The ML-estimated fusion temperature of CaPb has a value of 1346 K.